Surrogate-model predictions

Al on Zr's site next to Ta on Zr's site in HfZrO4 (Pc) (an ordered alloy) was studied in ML-estimated HSE06, where its E_bind for Al_Zr^-1 + Ta_Zr^-1 -> (Al_Zr–Ta_Zr)^-2 (positive means attraction) equals -0.04 eV.
Within ML-predicted HSE06, the Ge-Ag pair (Ge_Si–Ag_Si) in diamond cubic silicon (remark: shallow levels aren't counted) is found to have a charge-state transition level (0/−1) under the CBM of 0.35 eV.
Within estimated HSE06, the O-Br pair (O_C–Br_C) in 4H-silicon carbide (remark: shallow levels aren't counted) is found to have a charge-state transition level (+5/+3) referenced to the VBM of 0.6 eV.
The Na-Ta pair (Na_i–Ta_Hf) in monoclinic hafnia was studied in estimated HSE06, where its E_bind for neutral pair from neutral constituents (positive means attraction) equals 0.89 eV.
Within surrogate HSE06, the Zr-Fe pair (Zr_Ga–Fe_Ga) in wurtzite gallium(III) nitride is found to have an E_bind for Fe_Ga^0 + Zr_Ga^+1 -> (Fe_Ga–Zr_Ga)^+1 (positive means attraction) of 0.09 eV.
Diffusion of the Re_Zr-V_Zr complex in monoclinic zirconium dioxide (singly negative) was studied in ML-r2SCAN, where its migration barrier equals 3.23 eV.
Within ML-predicted HSE06, the Ga-Al pair (Ga_La–Al_La) in hexagonal lanthana (No. 164) is found to have an E_bind for Fermi energy at the conduction band edge (positive means attraction) of -0.21 eV.
The Cl-B pair (Cl_C–B_C) in diamond (carbon) was studied in ML-HSE06 (remark: shallow levels aren't counted), where its charge-state transition level (+1/0) referenced to the VBM equals 3.35 eV.
The Mg-Be pair (Mg_Si–Be_Si) in beta-silicon nitride was studied in ML-predicted HSE06, where its E_bind for Be_Si^-2 + Mg_Si^-2 -> (Be_Si–Mg_Si)^-4 (positive means attraction) equals -2.15 eV.
The F-Mo pair (F_i–Mo_Ga) in beta-gallium(III) oxide (No. 12) was studied in ML-estimated HSE06, where its E_bind for Mo_Ga^+1 + F_i^-1 -> (Mo_Ga–F_i)^0 (positive means attraction) equals 0.76 eV.
Te on Ge's site next to Zn on Ge's site in diamond-cubic Ge (Fd-3m) was studied in ML-predicted HSE06, where its E_bind for Te_Ge^+2 + Zn_Ge^-2 -> (Te_Ge–Zn_Ge)^0 (positive means attraction) equals 1.45 eV.
Within ML-predicted HSE06, the vacancy-Na pair (V_Si–Na_Si) in zinc-blende SiGe (No. 216) (an ordered alloy) is found to have an E_bind for neutral pair from neutral constituents (positive means attraction) of 1.54 eV.
Diffusion of the K_Ga-V_Ga complex in zinc-blende gallium(III) phosphide (net charge -5) was studied in estimated r2SCAN, where its migration barrier equals 2.32 eV.
Within estimated r2SCAN, diffusion of the Ge_Ca-V_Ca complex in fluorite-type calcium fluoride (doubly negative) is found to have a migration barrier of 1.77 eV.
The N-N pair (N_i–N_O) in B4 zinc(II) oxide was studied in ML-HSE06, where its E_bind for N_O^+1 + N_i^+2 -> (N_O–N_i)^+3 (positive means attraction) equals 2.12 eV.
The Ge-Be pair (Ge_Ti–Be_Sr) in tetragonal STO (No. 140) was studied in ML-HSE06, where its E_bind for Be_Sr^+1 + Ge_Ti^0 + h⁺ -> (Be_Sr–Ge_Ti)^+2 (positive means attraction) equals 0.19 eV.